Rough figures, taken from calculations and perturbed at random

monoclinic HfO2 [P2_1/c], complex formed by substitutional In on the Hf site and the F interstitial | approximate hybrid DFT (HSE06) (remark: In_Hf–F_i can rearrange into a lower defect; F_i can rearrange into a lower defect) | binding energy E_b (isolated defects minus complex) for (In_Hf–F_i)^2- from In_Hf^- + F_i^- -0.23 eV